Approximate values: calculated results with some random noise added.

The migration barrier (along [0 0 1]) for O-vacancy-assisted migration of O-site S in α-quartz GeO$_2$ (charge state +2), according to approximate r2SCAN meta-GGA, is about 2.8 eV.
Estimated unrelaxed work of separation for monolayer MoSe2 on Ti(11-20) (remark: the sheet didn't stay whole) (approximate r2SCAN+rVV10): 3.74 J/m².
We consider Zn-vacancy-assisted migration of Zn-site Na in ZnO (charge state -3) (remark: The guest and the vacancy have formal charges of one sign, so they may repel, and be kept together only by the definition), for which the approximate r2SCAN meta-GGA migration barrier (within the (0 0 1) plane) is 1.3 eV.
When Zr migration by the vacancy mechanism in AlN (P63mc, wurtzite, on Al's site, paired with a vacancy of Al, charge -2) is treated with approximate HSE06 hybrid DFT, the top of the highest hop in which the guest moves is 0.66 eV.
As for Bi$_\text{Ge}$–O$_\text{i}$ in Ge, the binding energy (positive if they attract) (Bi_Ge(+1) + O_i(0) → Bi_Ge–O_i(+1)) with approximate r2SCAN meta-GGA comes out at 0.5 eV.
Approximate r2SCAN+rVV10 | the ML Bi$_2$Se$_3$/Cu$_3$Au(111) interface | unrelaxed work of separation | about 0.71 J/m²
The entry for Mo migration by the vacancy mechanism in Ag (Fm-3m, fcc, on Ag's site, paired with a vacancy of Ag) records the approximate r2SCAN meta-GGA vacancy formation energy as about 1.2 eV.
The approximate r2SCAN+rVV10 with HSE06 band edges number for the electron barrier of the ML MoSe$_2$/ZrC(100) interface (remark: this method failed a lab check: a barrier's change between two contacts, against spectra) is about 0.11 eV.
For a system consisting of Fe migration by the vacancy mechanism in YOF (R-3m, rhombohedral, on Y's site, paired with a vacancy of Y, charge -3, unpaired electrons: 5), the approximate HSE06 hybrid DFT top of the highest hop in which the guest moves is about 2.8 eV.
This section concerns Sn incorporated on Al or Ga sites at the AlAs/GaAs(001) heterojunction interface (1.56 x 10^14 cm^-2), whose segregation energy (from the interior of AlAs) in approximate r2SCAN meta-GGA is 0.03 eV.
Here the metastable transition level above valence band (-2/-3) for O$_\text{N}$–O$_\text{i}$ in beta-Si$_3$N$_4$ is given by approximate r2SCAN meta-GGA as 4.2 eV.
The approximate r2SCAN+rVV10 with HSE06 band edges number for the valence offset (film less substrate) of CuAlTe$_2$(110) (I$\bar{4}$2d) on an InAs(110) (F$\bar{4}$3m) substrate is -0.85 eV.
Estimated transition level above valence band (+2/+1) for V$_\text{O}$–V$_\text{O}$ in o-HfO$_2$ (Pca2$_1$) (approximate HSE06 hybrid DFT): about 4.06 eV.
Within the approximate r2SCAN+rVV10 approximation, the work of separation for LaOS(201) (Cmce) covered by Hf(10$\bar{1}$1) (P6$_3$/mmc) (remark: this method failed a lab check: work of separation) takes the value 3.61 J/m².
The conduction offset (film less substrate) obtained with approximate r2SCAN+rVV10 with HSE06 band edges for Cmcm Al2TiO5(010) on P3121 Te(10-10) is 0.2 eV.
Within the approximate r2SCAN meta-GGA approximation, the migration barrier (in all three dimensions) for Ni diffusing interstitially in bixbyite Sc$_2$O$_3$ (charge state 0) takes the value about 0.83 eV.
Approximate r2SCAN meta-GGA puts the lowest energy found relative to the nearest pair (charge 0, 5.37 Å apart) for Hf on Al's site next to Mg on Al's site in rhombohedral LaAlO3 (R-3c) at about -0.1 eV.
